Surrogate-model predictions

With ML-estimated HSE06, we obtain for a complex of Sb replacing a Si atom and a K_i interstitial in zinc-blende SiGe (space group F-43m) (an ordered alloy) an energy released by the reaction Sb_Si(+1) + K_i(+1) → Sb_Si–K_i(+2) of -0.27 eV.
Calculations on O_Si with a neighbouring V_Si [+1] in 4H-SiC with ML-estimated r2SCAN yield an activation energy for migration of 5.76 eV.
With estimated HSE06, we obtain for the Sn_Al-Cu_i complex in α-Al2O3 (remark: shallow levels aren't counted) a transition level for +4/+3 relative to the VBM of 0.29 eV.
With ML-predicted HSE06, we obtain for the Mn interstitial and the K_i defect side by side in β-Ga2O3 a pair binding energy for a Fermi level at the conduction band's bottom of 0.15 eV.
Calculations on Cu at an interstitial site in the first coordination shell of the V_O defect in α-quartz SiO2 (space group P3221) with ML-estimated HSE06 (remark: shallow levels aren't counted) yield a E(+1/0) − E_VBM of 5.53 eV.
With ML-predicted HSE06, we obtain for the 1NN complex of the N interstitial with one Sn atom in place of a host Hf atom in monoclinic HfO2 (space group P21/c) a binding energy (positive if they attract) (Sn_Hf(0) + N_i(+2) → Sn_Hf–N_i(+2)) of 0.3 eV.
With ML-estimated r2SCAN, we obtain for interstitial Nb atoms in the +5 charge state in SrTiO3 (tetragonal) a migration enthalpy of 3.17 eV.
With surrogate r2SCAN, we obtain for migration of interstitial beryllium in MoS2 (space group P63/mmc) (bulk 2H, charge 0) a migration barrier of 0.94 eV.
With ML-HSE06, we obtain for Hf on Ga's site next to Mg on Ga's site in wurtzite GaN a binding energy for E_F pinned at mid-gap of 0.54 eV.
With ML-estimated r2SCAN, we obtain for Ga on Ir moving with a neighbouring V_Ir in Ir (fcc) a hopping barrier for long-range diffusion of 2.34 eV.
With ML-HSE06, we obtain for interstitial Cr next to interstitial H in wurtzite AlN (space group P63mc) a binding energy when E_F lies at the conduction band's bottom of 0.4 eV.
Calculations on the nearest-neighbour configuration of S substituting for F and Ba on the Ca sublattice in fluorite CaF2 with ML-predicted HSE06 (remark: shallow levels aren't counted) yield a location of ε(+4/+3) above the valence band edge of 0.75 eV.
With surrogate HSE06, we obtain for one K atom in place of a host Ga atom and the Li interstitial on neighbouring sites in zinc-blende GaAs (remark: shallow levels aren't counted) a ε(+1/0) − E_V of 0.21 eV.
Calculations on Ge migration by the vacancy mechanism in ZnS (space group F-43m) (zinc-blende, on Zn's site, paired with a vacancy of Zn, charge 0) with ML-r2SCAN yield an activation energy for migration of 1.84 eV.
With ML-estimated HSE06, we obtain for B on La's site next to interstitial La in hexagonal La2O3 an energy released by the reaction B_La(-2) + La_i(0) → B_La–La_i(-2) of 2.6 eV.
With estimated HSE06, we obtain for a complex of a S atom occupying a C site and a Ni atom at an interstitial site in diamond (remark: shallow levels aren't counted) a transition level below conduction band (-1/-2) of 0.11 eV.
With estimated HSE06, we obtain for indium substituting for zirconium next to a silicon vacancy in zircon, ZrSiO4 a binding energy for In_Zr(+1) + v_Si(0) → In_Zr–v_Si(+1) of 1.15 eV.
With ML-HSE06, we obtain for F on Se's site next to interstitial Li in 2H-WSe2 (space group P63/mmc) a defect-pair binding energy for F_Se(-1) + Li_i(+1) → F_Se–Li_i(0) of 0.68 eV.
Calculations on Sr in interstitial configuration in the +2 charge state in HfZrO4 (ordered ferroelectric) with ML-estimated r2SCAN yield an activation energy for migration of 1.99 eV.
Calculations on the Hf_Ti-V_O complex in rutile TiO2 with ML-HSE06 (remark: shallow levels aren't counted) yield a +2/+1 level, VBM-referenced of 3.11 eV.
With surrogate r2SCAN, we obtain for Mg_i in charge state +2 in ZrO2 (tetragonal) an energy barrier for diffusion (excluding formation) of 2.17 eV.
Calculations on Sr on Ga's site next to interstitial Li in zinc-blende GaP (space group F-43m) with surrogate HSE06 yield a neutral-state association energy of 2.6 eV.
With ML-predicted HSE06, we obtain for one Ni atom in place of a host In atom immediately neighbouring an extra Co atom between lattice sites in bixbyite In2O3 (space group Ia-3) (remark: shallow levels aren't counted) a (+1/0) level measured from the valence band maximum of 2.48 eV.
With surrogate HSE06, we obtain for the K_W-O_S complex in tungstenite (WS2) (space group P63/mmc) a fixed-charge binding energy (q = -1) of 1.38 eV.